# Values estimated by a neural network for possibly hypothetical materials

formula  space group  system  theory  result
ScTmO3  Pnma, No. 62  at 300 K  ML-r2SCAN+U  κ_lat without phonon-isotope scattering 3.13 W/m·K
AgCa3BaAs3  P-1, No. 2  at 300 K  ML-r2SCAN  κ_lat without phonon-isotope scattering 1.21 W/m·K
Sr6Y2Al4O15  C2  at 300 K  ML-r2SCAN  κ_lat without phonon-isotope scattering 1.14 W/m·K
CaSb4Si3  Cmc2_1, No. 36  temperature: 300  ML-r2SCAN+rVV10  isotopically pure average lattice thermal conductivity at 300 K (r2SCAN, BTE) 1.63 W/m·K